README: all listed values are machine-learned estimates of what the stated method would give and should not be cited as calculations or measurements. Some random noise has been added.

The value we adopt for the surrogate r²SCAN relaxed separation energy per unit area of Ca(111) on Sc2O3(110) with B at a coverage of 0.73 ML where the two meet (remark: not checked against measurements) is about 1.0 J m-2.
The surrogate r2SCAN+rVV10 functional places the work of adhesion (energy per area to part the interface into relaxed surfaces, leaving the impurity where the energy is lower) for Pd(111) on VB(111) with Zr impurities at 5.7e14 cm⁻² between them (remark: this method has passed no lab check, and failed one on pairs that react) at about 3.5 J m-2.
Next is BaO-ended BaSnO3(001) coated with Fe(110), with 13.8 Zr atoms per square nanometre at the boundary (remark: this method failed a lab check: a work of adhesion's change between two substrates), where surrogate r2SCAN+rVV10 puts the relaxed work of adhesion at 1.6 J m-2.
System: V-ended V3Si(001) coated with Mo(110), with O impurities at 6.9e14 cm⁻² at the boundary (remark: this method has passed no lab check, and failed one on pairs that react); functional: surrogate r2SCAN+rVV10; relaxed work of separation (cost per unit area of detaching the film, with the impurity on the more favourable face): 2.7 J m-2.
Q: What is the surrogate r2SCAN+rVV10 work of separation for Cr(110) on N-ended Ti3AlN(001) with 0.19 ML of Cl between them (remark: this method has passed no lab check, and failed one on pairs that react)? A: 1.8 J m-2.
With the surrogate r²SCAN functional, the impurity-modified work of separation for Na2O(111) coated with Ir(111), with O at 3.8 atoms per nm² at the boundary (remark: not checked against measurements) works out to 0.46 J m-2.
For a system consisting of an interface holding 4.7 atoms of H per square nanometre between Ag(001) and SnO2(110) (remark: this method failed a lab check: a work of adhesion's change between two substrates), the surrogate r2SCAN+rVV10 relaxed separation work (lower of the values for leaving the impurity on the film or on the substrate) is 0.7 J m-2.
For the separation energy per unit area (after relaxation, impurity kept on the side that minimizes the energy) of Li(110) deposited over 8.8e14 atoms/cm² of B on B-ended TiB2(0001) (remark: this method has passed no lab check, and failed one on pairs that react), surrogate r2SCAN+rVV10 yields about 3.57 J m-2.
For the film-substrate work of separation (including relaxation, with the impurity remaining on the surface where it is more stable) of Al3Sc(111) deposited over Mg at an areal density of 4.2 nm^-2 on C49-type TiSi2(001) (remark: not checked against measurements), surrogate r²SCAN yields 1.5 J m-2.
Going by surrogate r2SCAN+rVV10, the relaxed adhesion energy (work per area to split the interface, minimized over which surface keeps the impurity) for the Sn(100)/MoB(110) interface after the addition of 0.83 ML of N (remark: this method has passed no lab check, and failed one on pairs that react) should be 1.0 J m-2.
For the relaxed separation work (lower of the values for leaving the impurity on the film or on the substrate) for a film of Au(111) on SrMoO4(001) with 13.8 atoms/nm² of C at the interface (remark: this method failed a lab check: a work of adhesion's change between two substrates), the surrogate r2SCAN+rVV10 value is 0.49 J m-2.
Evaluating the relaxed separation work for the Na(110)/LaAlO3(10-10) stack with Zr impurities at 9.3e14 cm⁻² between the layers (remark: not checked against measurements) with surrogate r²SCAN gives 0.9 J m-2.
Applied to the Pd(111)/Y2SiO5(001) stack with 0.80 ML of S between the layers (remark: this method failed a lab check: a work of adhesion's change between two substrates), surrogate r2SCAN+rVV10 gives the relaxed work of separation (cost per unit area of detaching the film, with the impurity on the more favourable face) as 0.6 J m-2.
We report the surrogate r2SCAN+rVV10 separation energy per unit area (after relaxation, impurity kept on the side that minimizes the energy) for the Sb(0001)/C-ended W2C(110) junction incorporating O at 1.50 monolayer coverage (remark: this method has passed no lab check, and failed one on pairs that react) as about 0.2 J m-2.
